According to ML-r2SCAN+rVV10, ZnBe2Se3 (space group I-4m2) (remark: without LO-TO splitting) has a highest phonon wavenumber at q = 0 (without LO–TO splitting) of 551 cm⁻¹.

According to ML-r2SCAN+U, tetragonal CuZnFeF<sub>6</sub> (space group P4<sub>2</sub>nm, No. 102) (remark: without LO-TO splitting) has a highest phonon wavenumber at q = 0 (without LO–TO splitting) of 499 cm⁻¹.

At the ML-r2SCAN level, trigonal ordered LiSi<sub>0.5</sub>Sn<sub>0.5</sub>Se<sub>2</sub> (space group P321, No. 150) (remark: without LO-TO splitting) shows a highest phonon wavenumber at q = 0 (without LO–TO splitting) of 467 cm⁻¹.

At the ML-r2SCAN level, rhombohedral Ba<sub>2</sub>InSi<sub>2</sub>IrO<sub>8</sub> (space group R-3m, No. 166) (remark: without LO-TO splitting) shows a highest phonon wavenumber at q = 0 (without LO–TO splitting) of 1024 cm⁻¹.

At the ML-HSEsol level, orthorhombic KNaLiP<sub>7</sub> (space group P2<sub>1</sub>2<sub>1</sub>2<sub>1</sub>, No. 19) (remark: without LO-TO splitting) shows a highest phonon wavenumber at q = 0 (without LO–TO splitting) of 509 cm⁻¹.

At the ML-r2SCAN+U level, orthorhombic RbV<sub>3</sub>ZnCr<sub>2</sub>F<sub>16</sub> (space group Imma, No. 74) (remark: without LO-TO splitting) shows a highest phonon wavenumber at q = 0 (without LO–TO splitting) of 627 cm⁻¹.

According to ML-r2SCAN, PtSiP (space group P21/c) (remark: without LO-TO splitting) has a highest phonon wavenumber at q = 0 (without LO–TO splitting) of 540 cm⁻¹.

At the ML-r2SCAN level, HgBeTe₂ (space group Cm) (remark: without LO-TO splitting) shows a highest phonon wavenumber at q = 0 (without LO–TO splitting) of 454 cm⁻¹.